Formula	Symmetry	Theory	Plasmonic quality −ε1/ε2 at 633 nm
Zn5C2	Ibam	ML-r2SCAN	0.09
Au2Ag3Cu10Ba10	P-1	ML-r2SCAN	0.42
Au2CrZr3	P4/mmm	ML-r2SCAN	0.16
In8CuHo2	I-42m	ML-r2SCAN	0.60
Pt2PdSrGe2	P-3m1	ML-r2SCAN	0.39
GaAu3Ba2	Pmm2	ML-r2SCAN	0.47
FeSrGeF	P4/nmm	ML-r²SCAN+rVV10	0.00
Ce9Sc6Ga3Ge4Pt3	P2/m	ML-r2SCAN	0.00